Surrogate-model predictions

crystal & space group & case & method & remark & result \\
\hline
monoclinic ZrO2 & - & Cu_i-O_i pair & estimated HSE06 & shallow levels aren't counted & transition level below conduction band (+3/+2) 4.53 eV \\
h-BN & P63/mmc & Cl_N-Zn_B complex & surrogate HSE06 & - & binding energy of the pair in charge state 0 2.3 eV \\
wurtzite GaN & - & F_N-Ga_i complex & surrogate HSE06 & shallow levels aren't counted & CBM-referenced depth of ε(+5/+3) 2.59 eV \\
4H-SiC & - & As at a Si site next to substitutional N on the Si sublattice & surrogate HSE06 & - & binding energy (Fermi level at the valence band's top) -0.33 eV \\
monoclinic HfO2 & - & Mn atom occupying a Hf site next to Y substituting for Hf & ML-predicted HSE06 & - & complex binding energy, Mn_Hf(-1) + Y_Hf(-1) → Mn_Hf–Y_Hf(-2) -0.01 eV \\
diamond & - & As replacing a C atom next to a K_i interstitial & ML-HSE06 & shallow levels aren't counted & energy of the 0/-1 transition above the valence band top 5.08 eV \\
rutile GeO2 & - & first-neighbour pair formed by the P_O substitutional defect and the N_O substitutional defect & estimated HSE06 & - & binding energy for N_O(-1) + P_O(-1) → N_O–P_O(-2) -0.26 eV \\
low quartz (SiO2) & - & extra N atom between lattice sites next to the Hf_Si substitutional defect & ML-estimated HSE06 & - & fixed-charge binding energy (q = 0) 0.42 eV \\
bixbyite In2O3 & - & nearest-neighbor pair of Se substituting for O and P on the In site & estimated HSE06 & - & defect-pair binding energy for P_In(0) + Se_O(0) → P_In–Se_O(0) 1.17 eV \\
diamond cubic Si & Fd-3m & first-neighbour pair formed by substitutional Au on the Si site and an interstitial Co atom & surrogate HSE06 & shallow levels aren't counted & transition level below conduction band (0/-1) 0.38 eV \\
α-Al2O3 & - & Y on Al's site next to Zr on Al's site & surrogate HSE06 & shallow levels aren't counted & position of the 0/-1 level above the VBM 6.99 eV \\
rutile TiO2 & - & F_O substitution next to substitutional Se on the O sublattice & ML-predicted HSE06 & shallow levels aren't counted & (+3/+1) level measured from the valence band maximum 1.18 eV \\
cubic Sc2O3 & - & Te on O's site next to interstitial H & ML-predicted HSE06 & shallow levels aren't counted & +1/-1 ionization level above the VBM 3.83 eV \\
w-AlN & - & Nb on Al's site next to a vacancy of N & surrogate HSE06 & - & binding energy associated with Nb_Al(+2) + v_N(+2) → Nb_Al–v_N(+4) -1.56 eV \\
molybdenite (MoS2) & P63/mmc & complex of a Si atom occupying a S site and a C atom at an interstitial site & ML-HSE06 & shallow levels aren't counted & charge transition level (+2/+1) below the conduction band minimum 1.33 eV \\
germanium & - & C at an interstitial site with the C-on-Ge substitution as its nearest neighbour & surrogate HSE06 & - & equilibrium binding energy at mid-gap 1.49 eV \\
zinc-blende GaAs & F-43m & Ca on Ga's site next to a vacancy of Ga & surrogate HSE06 & - & binding energy for Ca_Ga(-1) + v_Ga(-1) → Ca_Ga–v_Ga(-2) 0.31 eV \\
HfSiO4 & I41/amd & Ta_Si substitution beside Sc at a Si site & ML-HSE06 & shallow levels aren't counted & energy of the 0/-1 transition above the valence band top 5.81 eV \\
ZrSiO4 & I41/amd & Li interstitial in the first coordination shell of the Cu_i defect & surrogate HSE06 & shallow levels aren't counted & (+2/0) level measured from the valence band maximum 4.87 eV \\
β-Si3N4 & P63/m & complex of one P atom in place of a host N atom and one O atom in an interstitial position at nearest-neighbour separation & ML-estimated HSE06 & shallow levels aren't counted & transition level above valence band (+2/+1) 1.02 eV \\
crystalline InGaZnO4, with Ga and Zn ordered in rows & - & Na_In-Zr_Zn pair & ML-estimated HSE06 & - & binding energy when E_F lies at mid-gap 1.35 eV \\
ZnTe & F-43m & Sb migration by the interstitial mechanism, zinc-blende, charge +3 & ML-estimated r2SCAN & - & migration barrier 1.16 eV \\
hexagonal La2O3 & - & As interstitial in charge state +1 & ML-predicted HSE06 & - & activation energy for migration 0.95 eV \\
SiGe, ordered as zinc blende (the real alloy is random) & - & interstitial F atom and one Mn atom in an interstitial position side by side & surrogate HSE06 & shallow levels aren't counted & +1/0 thermodynamic level below the CBM 0.6 eV \\
beta-Ga2O3 & C2/m & Hf on Ga's site next to P on Ga's site & ML-HSE06 & shallow levels aren't counted & +3/+1 charge-state transition energy above the VBM 3.24 eV \\
YOF & R-3m & As migration by the interstitial mechanism, rhombohedral, charge -1 & estimated HSE06 & - & diffusion barrier 1.14 eV \\
rutile SnO2 & - & C occupying one O site with substitutional N on the O site as its nearest neighbour & ML-HSE06 & - & charge-conserving binding energy for C_O(+2) + N_O(-1) → C_O–N_O(+1) 2.57 eV \\